Compound  Symmetry  Method  Bulk modulus [GPa]
Al₂ZnCu₁₈Ni₃  #139  ML-r2SCAN  165